ML estimates for real and hypothetical materials (not simulated directly).

| Crystal | Symmetry | Case | Theory | Remark | Result |
|---|---|---|---|---|---|
| La4Bi3Ge | Pmm2, No. 25 | - | ML-r2SCAN | - | magnetic moment 0.000 μB/atom |
| AlCr2RhS6 | P-1, No. 2 | - | ML-r²SCAN shifted to the HSE06 gap | - | Abbe value 6.9 |
| ordered MgIn0.2Al1.8Se4 | I-4, No. 82 | - | ML-r²SCAN+rVV10 | - | E-modulus 52 GPa |
| RuRh3Ga4 | P4/mmm, No. 123 | - | ML-r2SCAN | - | electronic density of states N(EF) with SO coupling 0.217 per eV per atom |
| InMnIrCu2 | I-4m2 | - | ML-r2SCAN | - | magnetic moment 0.000 μB/atom |
| Ba2La2O5 | Ima2 | at 300 K | ML-r²SCAN+U | - | lattice thermal conductivity at a grain size of 100 nm 1.35 W/m-K |
| Au2HfP2 | F-43m, No. 216 | - | ML-r2SCAN | - | ε2 at 5 eV excluding the intraband (Drude) term 9.7 |
| Co2CdO4 | I4_1/a, No. 88 | - | ML-r²SCANh, of the electrons alone, at long wavelengths | - | birefringence 0.096 |
| Al2InF9 | Pm-3m, No. 221 | - | ML-r2SCAN | - | elastic stiffness C11 266 GPa |
| amorphous Fe62P25W8Co5 | - | - | ML-r2SCAN | a learned potential made the glass | bond length (mean) 2.566 Å |
| Hf2Pd2GeTe | I-42d, No. 122 | - | ML-r2SCAN | - | mean sound speed 2.45 km/s |
| Sb4S7O | P-3m1 | - | ML-r²SCAN+rVV10 and r²SCAN | - | h⁺ polaron binding energy 49 meV |